compound  space group  system  theory  ionization energy [eV]
Al2Zn5Cu2HgAs8S2  #121  (101) surface plane, from the bulk band edges  ML-HSE  5.30
Al6CrSeO15  #4  (101) surface plane, from the bulk band edges  ML-r²SCAN  7.68